Machine-learning estimates for real and hypothetical materials (not calculations)

* Ga3Ir2La2 (space group C2/m): ML-r2SCAN meta-GGA width of hyperbolic range 0.000 eV